# Predictions of a model fitted to DFT

1. BAgTiO₄ (P4/nmm): ML-DFT-r2SCAN average energy of the polar longitudinal-optic modes 67.1 meV
2. La₄PdSe₂S (P2/m): ML-r²SCAN+rVV10 plasmonic quality factor −ε1/ε2 at 633 nm 0.21
3. K₂TeOF₄ (Cmcm): ML-DFT-r2SCAN estimated minimum vertical band gap in the presence of SOC 5.61 eV
4. C₄H₈Cl₄O₂Te (Cmcm): ML-DFT-r2SCAN maximum phonon gap 1615 cm⁻¹